Surrogate-model predictions for known or invented materials:

ML-r²SCAN predicts that RaCaOsO₆ (R3̄m, rhombohedral) has a K0 of 77 GPa.
an ML model of a dielectric-dependent hybrid + spin-orbit coupling gives CaHfO₃/CaGe₀.₅Zr₀.₅O₃, (001) orientation, at the in-plane lattice constant of SrTiO₃ (remark: this method failed a lab check) a valence band offset of the first layer with respect to the second layer of 0.16 eV.
ML-r²SCAN gives CoCaPO₄ (P6₃, hexagonal) a low-frequency dielectric constant of 9.2.
ML-r²SCAN gives KCuAlF₆ (Pmn2₁, orthorhombic) an average electron effective mass of 15.9 mₑ.
ML-HSE06+D3 predicts that MgSnTe₂ (P3̄m1, trigonal) has a predicted energy band gap of 0.39 eV.
ML-r²SCAN gives U4ScIn (P21/m) a formation energy per atom of -0.05 eV per atom.
ML-r2SCAN with HSE06 band edges predicts that Hg on W's site in Hg3Mo2WO12 (R3) (in the growth that favours it most) (remark: further charges may be stable) has a formation energy (EF = Eg/2) of 4.52 eV.
ML-r²SCAN predicts that a-ZrO₂ covered by IrV, interfacial oxygen 4.5 nm⁻² (remark: a learned potential made the glass; this method failed a lab check) has an EWF of 4.54 eV.
ML-r2SCAN+rVV10 predicts that amorphous 25Y₂O₃·41.2PbO·33.8HfO₂ (remark: a learned potential made the glass) has a mass per unit volume of 7.50 g/cc.
ML-r2SCAN+rVV10 with HSE06 band edges predicts that C2/m GaTe(20-1) on P63/mmc MoTe2(0001) has a valence band offset of the film with respect to the substrate of 0.07 eV.
ML-r2SCAN with HSE06 band edges gives a vacancy on the oxygen sublattice (V_O) in Pr₂(SO₃)₃ (Pnma, orthorhombic) (remark: further charges may be stable; 4f levels left out) a transition level ε(+1/0) measured from the VBM of 2.06 eV.
ML-r²SCAN gives Ca₄Mn₃Pd₉Rh (C2, monoclinic) a K0 of 101 GPa.
ML-r²SCAN gives Y2Fe2S5 (Cmc21) a hole effective mass mh* of 6.1 mₑ.
ML-r2SCAN+rVV10 gives ordered Ba₀.₇₅Sr₀.₂₅S (Cmmm, orthorhombic) (remark: without LO-TO splitting) a maximum zone-center phonon frequency (no LO-TO splitting) of 234 cm^-1.
ML-HSE predicts that palladium at the phosphorus position (Pd_P) in MgGeP₂ (I4̄2d, tetragonal) (remark: further charges may be stable) has an acceptor ionization energy (0/-1) of 1.12 eV.
ML-r²SCAN gives CsRuAl (P4/nmm, tetragonal) a formation energy per atom of -0.06 eV per atom.